Surrogate-model predictions for possibly hypothetical materials (not simulated directly)

[ML-r2SCAN] amorphous Ba66Fe34 oxide (remark: a learned potential made the glass): ε(0) = 15.1
[ML-r2SCAN+rVV10] amorphous niobium zirconium oxide (Nb₀.₉₃Zr₀.₀₇O₂.₄₆₅) (remark: a learned potential made the glass): Young's modulus = 68 GPa
[ML-r2SCAN+rVV10] ML BiOBr supported on CoSi₂(111): rigid work of separation = 0.28 J/m2
[ML-r2SCAN] a-SiO₂/a-HfO₂ heterostructure with a ternary oxide interlayer of 75 cation% Zr and 25 cation% Y (remark: a learned potential made the glass; this method failed a lab check; the HfO2 is largely crystalline): threshold voltage shift = -0.152 V
[ML-r2SCAN] trigonal CrCd₃Ag₆Bi₃F₂₄ (P3̄1c): hole eff. mass = 16.5 m_0
[ML-r2SCAN] K5Mo4AsO16 (P-1): r2SCAN electronic dielectric constant = 2.98
[ML-r2SCAN+rVV10] C12H20N6O8S2Zn (C2/m): predicted band gap E_g = 3.07 eV
[ML-r2SCAN+rVV10] AlB₂(101̄1) [P6/mmm] on Ba₂NF(101̄4) [R3̄m] (remark: this method failed a lab check): work of separation (WoS) = 1.32 J/m2
[an ML model of the study of adsorption in HSE06+D4 (starting from r2SCAN+rVV10's structures)] cubic Ti₂TcMn(3 1 1) surface (Fm3̄m): ΔE_ads of H (HSE06-D4) = -1.08 eV
[ML-r2SCAN with HSE06 band edges] AlN(0001̄) covered by VP (remark: this method failed a lab check): n-SBH = 2.00 eV
[ML-r2SCAN+rVV10] Bi₂SiO₅(100) [Cmc2₁] on Si₃Ge(112) [P4̄m2] [diamond structure (110)], coincidence cell 3 (remark: this method failed a lab check): work of separation (WoS) = 2.59 J/m2
[ML-r2SCAN+rVV10] monoclinic Ca₄Se₃S (P2/c): electron band mass = 0.41 m_0
[ML-r2SCAN] tetragonal CaY₆Co₇C₇ (P4₂/mmc): B_0 = 124 GPa
[ML-r2SCAN] YScTeO6 (P312): shear modulus = 72 GPa
[ML-r2SCAN+rVV10 with HSE06 band edges] Ti(0001) [P6₃/mmc]/Nb₂O₅(100) [C2/c] Schottky contact (remark: this method failed a lab check): n-SBH = 0.28 eV
[ML-r2SCAN] CuBe2InTe4 (I-42m), temperature: 300: isotopically pure average lattice thermal conductivity at 300 K (r2SCAN, BTE) = 14.1 W/(m K)